Estimated by a model fitted to DFT

Within surrogate r2SCAN+rVV10, P63/mmc Sr(10-10)/Pnma SnSe(100) (remark: this method failed a lab check: work of separation) is found to have a W_sep of 0.97 J/m².

Within surrogate r2SCAN+rVV10, R-3 In6WO12(11-20)/P4/nmm SrHCl(001) is found to have a W_sep of 0.53 J/m².

Within surrogate r2SCAN+rVV10, Im-3m Nb(110)/Pna21 ZnGeN2(010) (remark: this method failed a lab check: work of separation) is found to have a W_sep of 3.22 J/m².

Within surrogate r2SCAN+rVV10, Fm-3m CoSi2(110)/R-3c TeO3(01-12) (remark: this method failed a lab check: work of separation) is found to have a W_sep of 4.36 J/m².

P63/mmc Dy(0001) on P63/mmc Mo2GaC(10-12) was studied in surrogate r2SCAN+rVV10, where its W_sep equals 3.6 J/m².

Within surrogate r2SCAN+rVV10, R-3m Bi2Te2Se(0001)/P-3m1 Tm2O2S(01-11) is found to have a W_sep of 0.31 J/m².

P63/mmc V2AlC(0001) on P41212 TeO2(101) was studied in surrogate r2SCAN+rVV10 (remark: this method failed a lab check: work of separation), where its W_sep equals 4.81 J/m².

Within surrogate r2SCAN+rVV10, Fm-3m PmPo(100)/Pmmn CuTe(001) is found to have a W_sep of 0.8 J/m².